Machine-learning estimates, not calculations

crystal & functional & remark & separation work [J m⁻²] \\
\hline
HgIn(11-20) deposited on V2C(010) & ML-predicted r2SCAN+rVV10 & - & 2.51 \\
Hf(0001) deposited on Hf2N2S(0001) & ML-predicted r2SCAN+rVV10 & this method failed a lab check: work of separation & 3.21 \\
P4132 Ta3Al2C(100) on Im-3m Li(100) & ML-predicted r2SCAN+rVV10 & - & 2.48 \\
CoPt(101) deposited on ScRh3(111) & ML-predicted r2SCAN+rVV10 & - & 4.36 \\